Crystal  Theory  Remark  Work per unit area to separate the interface into two free surfaces [J/m2]
P4mm BaTiO3(100) covered by C2/m NbSb2(20-1)  ML-r2SCAN+rVV10  this method failed a lab check  0.6
Pm-3m CoGa(110) covered by Imma SiB3(110)  ML-r2SCAN+rVV10  this method failed a lab check  2.9
R-3m KErTe2(10-14) on R-3 Ba2BiSbO6(11-20)  ML-r2SCAN+rVV10  this method failed a lab check  0.8
R-3 CrCl3(0001) covered by Cmcm YGe3(010)  ML-r2SCAN+rVV10  this method failed a lab check  1.5
I-43d Bi4Ge3O12(100) covered by P4132 Ta3Al2C(100)  ML-r2SCAN+rVV10  this method failed a lab check  3.1
P6/mmm TiB2(10-12) covered by I4/mmm SrO2(001)  ML-r2SCAN+rVV10  this method failed a lab check  5.5
Ibam SiS2(010) on P3221 SiO2(01-11)  ML-r2SCAN+rVV10  this method failed a lab check  0.4
Fm-3m TbAs(100) on Fm-3m LaSe(100)  ML-r2SCAN+rVV10  this method failed a lab check  1.2
Pm-3m LaPd3(100) covered by Fm-3m Pt(110)  ML-r2SCAN+rVV10  this method failed a lab check  4.1
Pbcn W2C(010) covered by Pm-3m SrTiO3(100)  ML-r2SCAN+rVV10  this method failed a lab check  3.1
P63/mmc Nb4AlC3(0001) on Fm-3m Cu(110), fit 2  ML-r2SCAN+rVV10  this method failed a lab check  3.9
Fm-3m LiCl(100) on Cmc21 SrBi2Ta2O9(100), fit 2  ML-r2SCAN+rVV10  this method failed a lab check  0.7
Fm-3m Ir(110) on Fm-3m SnTe(110)  ML-r2SCAN+rVV10  this method failed a lab check  3.1
P63/mmc BN(0001) covered by Fm-3m Co2FeGa(100)  ML-r2SCAN+rVV10  this method failed a lab check  0.6
Im-3m Fe(110) covered by P-3m1 Sc2C(0001)  ML-r2SCAN+rVV10  this method failed a lab check  3.5
Pm-3m LaZn(110) covered by I41/amd Sn(100)  ML-r2SCAN+rVV10  this method failed a lab check  1.8